Machine-learning estimates, not calculations

[ML-estimated HSE06] α-Al2O3 (space group R-3c), Be at an interstitial site and substitutional Li on the Al site on neighbouring sites (remark: shallow levels aren't counted): ε(+2/+1) above the valence band maximum = 0.31 eV
[ML-predicted HSE06] zinc-blende SiGe, single Li interstitial and one C atom in an interstitial position side by side, an ordered alloy (remark: shallow levels aren't counted): +1/0 ionization level above the VBM = 0.5 eV
[ML-estimated HSE06] hexagonal La2O3, nearest-neighbor pair of Ga substituting for La and Ga substituting for La (remark: shallow levels aren't counted): transition level above valence band (-2/-4) = 4.54 eV
[ML-HSE06] 4H-SiC, 1NN complex of a vacancy left by a missing Si atom with P at a site normally held by C (remark: shallow levels aren't counted): (-2/-3) level measured from the valence band maximum = 2.78 eV
[ML-estimated HSE06] β-Ga2O3, O interstitial beside Be at a Ga site (remark: shallow levels aren't counted): E(0/-1) − E_VBM = 2.22 eV
[surrogate HSE06] cubic Y2O3 (space group Ia-3), Ge on Y's site next to In on Y's site (remark: shallow levels aren't counted): location of ε(+1/-1) above the valence band edge = 3.71 eV
[surrogate HSE06] quartz (SiO2) (space group P3221), 1NN complex of Zn substituting for Si with Y occupying one Si site (remark: shallow levels aren't counted): energy of the -2/-3 transition above the valence band top = 4.67 eV
[surrogate HSE06] monoclinic HfO2, substitutional Re on the Hf site immediately neighbouring C on the Hf sublattice (remark: shallow levels aren't counted): position of the +2/+1 level above the VBM = 2.8 eV
[ML-estimated HSE06] InGaZnO4 (space group P2/m), Na on the Ga sublattice next to the H interstitial, an ordered alloy (remark: shallow levels aren't counted): thermodynamic charge transition level (0/-1) from the valence band = 0.7 eV
[ML-predicted HSE06] wurtzite BeO (space group P63mc), Hf_Be-Re_Be pair (remark: shallow levels aren't counted): energy of the +3/+2 transition above the valence band top = 4.45 eV
[estimated HSE06] 2H-WSe2, Sb substituting for W with a single Zn atom replacing W as its nearest neighbour (remark: shallow levels aren't counted): transition level above valence band (-2/-3) = 1.16 eV
[ML-predicted HSE06] HfZrO4 (space group Pc), Ge on Hf's site next to a vacancy of Zr, an ordered alloy (remark: shallow levels aren't counted): ε(-4/-6) referenced to the valence band edge = 4.91 eV
[ML-HSE06] bulk hexagonal BN, Li at an interstitial site immediately neighbouring Cu at an interstitial site (remark: shallow levels aren't counted): transition level above valence band (+2/+1) = 2.83 eV
[estimated HSE06] monoclinic ZrO2 (space group P21/c), Fe_Zr substitutional defect next to a single Ge atom replacing Zr (remark: shallow levels aren't counted): position of the -1/-2 level above the VBM = 3.29 eV
[ML-predicted HSE06] wurtzite AlN, Sr on the Al sublattice with one W atom in place of a host Al atom as its nearest neighbour (remark: shallow levels aren't counted): +1/0 thermodynamic level (from VBM) = 2.99 eV
[surrogate HSE06] C (space group Fd-3m), first-neighbour pair formed by the K_i defect and Co at an interstitial site (remark: shallow levels aren't counted): ε(+2/+1) referenced to the valence band edge = 2.62 eV
[ML-predicted HSE06] bixbyite In2O3, Cl replacing an O atom paired with substitutional Te on the O sublattice (remark: shallow levels aren't counted): +7/+5 level relative to the VBM = 0.36 eV
[ML-estimated HSE06] zinc-blende InP (space group F-43m), first-neighbour pair formed by the Mg-on-In substitution and the Mn interstitial (remark: shallow levels aren't counted): +1/0 charge-state transition energy above the VBM = 0.86 eV
[ML-HSE06] MgO (space group Fm-3m), complex of Te in place of one O atom and interstitial Cu (remark: shallow levels aren't counted): +3/+2 ionization level above the VBM = 0.87 eV
[ML-predicted HSE06] HfSiO4 (space group I41/amd), Ti on the Hf site next to W on the Si site (remark: shallow levels aren't counted): -3/-4 charge-state transition energy above the VBM = 7.03 eV
[estimated HSE06] wurtzite ZnO (space group P63mc), nearest-neighbor pair of a N_O substitution and a Mg_Zn substitution (remark: shallow levels aren't counted): 0/-1 ionization level above the VBM = 1.56 eV
[ML-HSE06] c-BAs, gallium substituting for arsenic next to a silicon atom occupying an arsenic site (remark: shallow levels aren't counted): transition level for -1/-2 relative to the VBM = 0.91 eV
[ML-HSE06] diamond cubic Si (space group Fd-3m), Cu interstitial immediately neighbouring the Ag_Si substitutional defect (remark: shallow levels aren't counted): thermodynamic 0/-1 level above the valence band = 0.75 eV
[estimated HSE06] rutile GeO2 (space group P42/mnm), Si on Ge's site next to interstitial Cr (remark: shallow levels aren't counted): ε(+1/0) − E_V = 3.36 eV